Surrogate-model predictions

a film of Pm-3m YPd₃(111) on Im-3m Fe(110) was studied in estimated r²SCAN+rVV10, where its work of separation W_sep equals 3.37 J m-2.

Within estimated r²SCAN+rVV10, P63/mmc Ti(0001) on Immm Ti3B4(001) is found to have a work of separation W_sep of 3.84 J m-2.

a film of Pnnm CuSe₂(010) on Fm-3m ScSe(100) was studied in estimated r²SCAN+rVV10, where its work of separation W_sep equals 1.76 J m-2.

F-43m GaAs(110) on P-3m1 La2O3(01-11) was studied in estimated r²SCAN+rVV10, where its work of separation W_sep equals 0.63 J m-2.

Within estimated r²SCAN+rVV10, Pmc21 ScAlN2(110) [wurtzite (10-10)] on Fm-3m KI(100) is found to have a work of separation W_sep of 0.78 J m-2.

a film of Cmcm HfTe₅(010) on R-3m KDyS₂(0001) was studied in estimated r²SCAN+rVV10 (remark: this method failed a lab check: work of separation), where its work of separation W_sep equals 0.38 J m-2.

Within estimated r²SCAN+rVV10, a film of Pm-3m ZrRh₃(110) on P-3m1 Ge₂As₂Te₅(0001) (remark: this method failed a lab check: work of separation) is found to have a work of separation W_sep of 2.4 J m-2.

I41/amd Sn(100) on I-42d CuAlSe2(101) was studied in estimated r²SCAN+rVV10 (remark: this method failed a lab check: work of separation), where its work of separation W_sep equals 0.6 J m-2.

Pm-3m Fe4N(111) on P6/mmm ThIr5(0001) was studied in estimated r²SCAN+rVV10, where its work of separation W_sep equals 5.78 J m-2.

Within estimated r²SCAN+rVV10, Im-3m Nb(110) on R-3m Sb2Te3(0001) (remark: this method failed a lab check: work of separation) is found to have a work of separation W_sep of 2.38 J m-2.

a film of P2₁/m HfTe₃(001) on Pm-3m MgAg(111) was studied in estimated r²SCAN+rVV10, where its work of separation W_sep equals 1.03 J m-2.

Within estimated r²SCAN+rVV10, a film of Pm-3m ThRh₃(110) on F-43m AlAs(100) (remark: this method failed a lab check: work of separation) is found to have a work of separation W_sep of 3.46 J m-2.

Within estimated r²SCAN+rVV10, a film of Fm-3m Al(100) on Pm-3m CuAu₃(100) is found to have a work of separation W_sep of 3.46 J m-2.

Within estimated r²SCAN+rVV10, a film of Pnma BaBr₂(100) on Pnma PbBr₂(100) is found to have a work of separation W_sep of 0.77 J m-2.

Within estimated r²SCAN+rVV10, a film of Pnma HfSi(001) on Fm-3m Al(111) is found to have a work of separation W_sep of 2.17 J m-2.

Ir(111) on SnO2(101) (rutile structure) was studied in estimated r²SCAN+rVV10 (remark: this method failed a lab check: a work of adhesion's change between two substrates), where its work of separation W_sep equals 2.04 J m-2.

the interface between Ni(001) and Mo-terminated rhombohedral MoB2-type MoB₂(0001) was studied in estimated r²SCAN+rVV10 (remark: this method has passed no lab check, and failed one on pairs that react), where its work of separation W_sep equals 5.13 J m-2.

Within estimated r²SCAN+rVV10, a film of Pm-3m HfRu(111) on F-43m InSb(111)A (remark: this method failed a lab check: work of separation) is found to have a work of separation W_sep of 3.01 J m-2.

a film of F-43m InP(111)A on Fm-3m Mg₂Sn(111) was studied in estimated r²SCAN+rVV10, where its work of separation W_sep equals 1.09 J m-2.

I4/mmm Ba2ZnN2(001) on Pm-3m ScF3(100) was studied in estimated r²SCAN+rVV10, where its work of separation W_sep equals 0.49 J m-2.

Within estimated r²SCAN+rVV10, a film of Pm-3m ErMg(110) on Cmcm ZrGe₂(001) is found to have a work of separation W_sep of 2.59 J m-2.

Within estimated r²SCAN+rVV10, a film of R-3c AlF₃(0001) on P4₂/mnm CoF₂(100) is found to have a work of separation W_sep of 0.93 J m-2.

P4/mmm TiAlN2(110) [rock salt (100)] on F-43m GaSb(110) was studied in estimated r²SCAN+rVV10 (remark: this method failed a lab check: work of separation), where its work of separation W_sep equals 0.69 J m-2.

the interface between Pt₃Sn(111) and C40-type VSi₂(0001) was studied in estimated r²SCAN+rVV10 (remark: this method has passed no lab check, and failed one on pairs that react), where its work of separation W_sep equals 3.69 J m-2.

Within estimated r²SCAN+rVV10, a film of I4/mmm WSi₂(001) on F-43m CdTe(110) (remark: this method failed a lab check: work of separation) is found to have a work of separation W_sep of 0.87 J m-2.

a film of Cmcm Pd₃Te₂(110) on P6₃mc PbI₂(0001) was studied in estimated r²SCAN+rVV10 (remark: this method failed a lab check: work of separation), where its work of separation W_sep equals 0.21 J m-2.

Within estimated r²SCAN+rVV10, a film of Pm-3m YAg(110) on P4/nmm CuMnAs(001) is found to have a work of separation W_sep of 2.95 J m-2.

Within estimated r²SCAN+rVV10, the interface between TiAl(101) and N-terminated δ-MoN-type MoN(11−20) (remark: this method has passed no lab check, and failed one on pairs that react) is found to have a work of separation W_sep of 3.54 J m-2.

Within estimated r²SCAN+rVV10, a film of P2₁3 CoSi(110) on F-43m BN(110) (remark: this method failed a lab check: work of separation) is found to have a work of separation W_sep of 1.64 J m-2.

the interface between La(111) and Mo-terminated cubic perovskite-type SrMoO₃(001) was studied in estimated r²SCAN+rVV10 (remark: this method has passed no lab check, and failed one on pairs that react), where its work of separation W_sep equals 2.63 J m-2.

a film of R-3m RbLuSe₂(10-14) on P-3m1 Cs₂PtC₂(10-10) was studied in estimated r²SCAN+rVV10, where its work of separation W_sep equals 0.2 J m-2.

Within estimated r²SCAN+rVV10, a film of I4₁/amd YSi₂(001) on R-3m Ca₂AsI(10-14) (remark: this method failed a lab check: work of separation) is found to have a work of separation W_sep of 0.74 J m-2.